Estimates from a network trained on simulations for materials that may not exist (not first-principles results):

[ML-r²SCAN] OsMg in contact with a-ZrO2 (remark: a learned potential made the glass): work of adhesion Wad for rigid separation = 2.47 J/m²
[ML-r²SCAN] crystalline YRu on amorphous Al2O3 (remark: a learned potential made the glass): work of adhesion Wad for rigid separation = 3.68 J/m²
[ML-r²SCAN] Hf3In on amorphous HfSiO4 (remark: a learned potential made the glass): work of adhesion Wad for rigid separation = 1.80 J/m²
[ML-r²SCAN] IrMo on amorphous ZrO2 with 4.5 O/nm² between them (remark: a learned potential made the glass): work of adhesion Wad for rigid separation = 3.24 J/m²
[ML-r²SCAN] largely disordered Hf3Ca in contact with a-ZrO2, with 2 interfacial O atoms per nm² (remark: a learned potential made the glass): work of adhesion Wad for rigid separation = 4.65 J/m²
[ML-r²SCAN] Al3Au in contact with a-Al2O3 (remark: a learned potential made the glass): work of adhesion Wad for rigid separation = 1.76 J/m²
[ML-r²SCAN] crystalline BiC in contact with a-HfO2, with 2 interfacial O atoms per nm² (remark: a learned potential made the glass): work of adhesion Wad for rigid separation = 1.84 J/m²
[ML-r²SCAN] MoCo in contact with a-HfO2 (remark: a learned potential made the glass): work of adhesion Wad for rigid separation = 2.68 J/m²
[ML-r²SCAN] largely disordered Pt3Sr on amorphous HfO2 with 2 O/nm² between them (remark: a learned potential made the glass): work of adhesion Wad for rigid separation = 2.86 J/m²
[ML-r²SCAN] crystalline Ir3VN4 in contact with a-Al2O3 (remark: a learned potential made the glass): work of adhesion Wad for rigid separation = 1.47 J/m²
[ML-r²SCAN] crystalline W3Ta on amorphous Al2O3 (remark: a learned potential made the glass): work of adhesion Wad for rigid separation = 2.79 J/m²
[ML-r²SCAN] Hf3In in contact with a-SiO2 (remark: a learned potential made the glass): work of adhesion Wad for rigid separation = 1.55 J/m²